Machine-learning estimates, not calculations

| Formula | Symmetry | System | Theory | Remark | Result |
|---|---|---|---|---|---|
| zinc-blende GaP | F-43m | Ti substituting for Ga beside Sn replacing a Ga atom | ML-HSE06 | shallow levels aren't counted | +1/0 thermodynamic level below the CBM 0.68 eV |
| α-quartz SiO2 | - | complex of a Be atom occupying a Si site and a K atom at an interstitial site | ML-HSE06 | shallow levels aren't counted | CBM-referenced depth of ε(0/-1) 5.7 eV |
| cubic Y2O3 | Ia-3 | N on O's site next to interstitial vanadium (V, which isn't a vacancy) | ML-DFT-HSE06 | shallow levels aren't counted | donor ionization energy (+/0) 1.86 eV |
| wurtzite AlN | - | Ga on Al's site next to interstitial Li | ML-estimated HSE06 | shallow levels aren't counted | CBM-referenced depth of ε(+1/-1) 0.33 eV |
| wurtzite ZnO | - | P on Zn's site next to Si on Zn's site | surrogate HSE06 | shallow levels aren't counted | charge transition level (+5/+3) below the conduction band minimum 1.43 eV |
| 2H-MoS2 | - | Hf on Mo's site next to Sn on Mo's site | surrogate HSE06 | shallow levels aren't counted | depth of the -1/-2 level below the CBM 0.95 eV |
| zinc-blende InP | - | Ga_In substitutional defect as a nearest neighbour of substitutional Ga on the P site | estimated HSE06 | shallow levels aren't counted | 0/-1 transition level relative to the CBM (downward) 0.45 eV |
| silicon | - | one As atom in place of a host Si atom paired with an interstitial Mn atom at nearest-neighbour distance | surrogate HSE06 | shallow levels aren't counted | charge transition level (+2/+1) below the conduction band minimum 0.56 eV |
| monoclinic ZrO2 | - | extra F atom between lattice sites with Ag occupying one Zr site as its nearest neighbour | estimated HSE06 | shallow levels aren't counted | E_C − ε(+1/0) 4.9 eV |
| fluorite CaF2 | - | nearest-neighbour pair of Lu occupying one Ca site and Si on the F sublattice | ML-predicted HSE06 | shallow levels aren't counted | +2/+1 level below the conduction band minimum 5.34 eV |
| bixbyite In2O3 | Ia-3 | substitutional Cd on the In site and the In vacancy on neighbouring sites | ML-estimated HSE06 | shallow levels aren't counted | ε(-1/-4) measured down from the conduction band edge 0.03 eV |
| rutile GeO2 | - | nearest-neighbor pair of Si substituting for Ge and a Se_O substitution | surrogate HSE06 | shallow levels aren't counted | distance of the +2/+1 level below the conduction band 2.91 eV |
| diamond | - | As on C's site next to interstitial Fe | estimated HSE06 | shallow levels aren't counted | charge transition level (+2/+1) below the conduction band minimum 3.01 eV |
| beta-Ga2O3 | - | In_Ga substitutional defect as a nearest neighbour of the Si_O substitutional defect | estimated HSE06 | shallow levels aren't counted | +2/0 level below the conduction band minimum 1.68 eV |
| rhombohedral LaAlO3 | - | W_La substitutional defect immediately neighbouring a single Hf atom replacing Al | estimated HSE06 | shallow levels aren't counted | depth of the -1/-2 level below the CBM 0.13 eV |
| alpha-Al2O3 | - | Se on O's site next to Si on Al's site | ML-HSE06 | shallow levels aren't counted | CBM-referenced depth of ε(+3/+2) 7.23 eV |